Estimated by a model fitted to DFT

film of cubic YZn(111) on bcc K(111)
functional: ML-estimated r2SCAN+rVV10
work of separation (WoS): 0.9 J/m²

film of B2 ErMg(111) on orthorhombic IrGe(101)
functional: ML-estimated r2SCAN+rVV10
work of separation (WoS): 3.5 J/m²

Fd-3m LuRh2(100) on Pm-3m TmTl(100)
functional: ML-estimated r2SCAN+rVV10
work of separation (WoS): 3.8 J/m²

film of cubic TaC(100) on orthorhombic Bi$_2$TeO$_5$(100)
functional: ML-estimated r2SCAN+rVV10
remark: this method failed a lab check: work of separation
work of separation (WoS): 1.1 J/m²

Fm-3m LiI(100) on P63mc CdS(10-10)
functional: ML-estimated r2SCAN+rVV10
work of separation (WoS): 0.4 J/m²

CoAl(110) on CaTiO3(100) (orthorhombic perovskite structure)
functional: ML-estimated r2SCAN+rVV10
remark: this method failed a lab check: a work of adhesion's change between two substrates
interfacial cleavage energy: 1.1 J/m²

film of orthorhombic Zr$_2$Se(010) on trigonal La$_2$O$_2$Se(0001)
functional: ML-estimated r2SCAN+rVV10
remark: this method failed a lab check: work of separation
work of separation (WoS): 1.4 J/m²

CuPd(110) on TaN(10−10) (tungsten carbide structure)
functional: ML-estimated r2SCAN+rVV10
remark: this method has passed no lab check, and failed one on pairs that react
interfacial cleavage energy: 2.1 J/m²

film of hexagonal TaSi$_2$(0001) on cubic TlBr(110)
functional: ML-estimated r2SCAN+rVV10
remark: this method failed a lab check: work of separation
work of separation (WoS): 1 J/m²

film of MAX-phase Ti$_2$AlN(0001) on A15 Cr$_3$Si(100)
functional: ML-estimated r2SCAN+rVV10
work of separation (WoS): 4.9 J/m²

film of rhombohedral CaSnF$_6$(01$\bar{1}$2) on rhombohedral RbErO$_2$(0001)
functional: ML-estimated r2SCAN+rVV10
work of separation (WoS): 0.4 J/m²

film of D022 NbGa$_3$(112) on hexagonal GaN(11$\bar{2}$0)
functional: ML-estimated r2SCAN+rVV10
remark: this method failed a lab check: work of separation
work of separation (WoS): 2.2 J/m²